* NbNi4Al5 (P4/mmm): ML-r2SCAN meta-GGA plasma frequency 4.92 eV
* Co$_{6}$Sc$_{2}$Mg$_{2}$Y$_{12}$Li$_{3}$ (No. 47): ML-r2SCAN meta-GGA plasma frequency 1.81 eV
* Cu$_{2}$Hf$_{12}$Y$_{4}$LaSi$_{2}$ (No. 217): ML-r2SCAN meta-GGA plasma frequency 1.62 eV
* Rh$_{2}$Sn$_{18}$GaV$_{2}$Mg (No. 8): ML-r2SCAN meta-GGA plasma frequency 2.08 eV